Rough figures, taken from calculations and perturbed at random

Crystal  Symmetry  System  Functional  (+1/0) donor level above the valence band [eV]
orthorhombic HfO₂ (hafnia)  Pca2₁, no. 29  Si dopant on a Hf site complexed with an O vacancy  approximate HSE06  4.15